Predictions of a model fitted to DFT for real and hypothetical materials

We ran ML-DFT (r2SCAN) on the (01-12) surface of rhombohedral CoCN2 (cobalt carbodiimide) (space group R-3m) and found that its IP is 4.8 eV.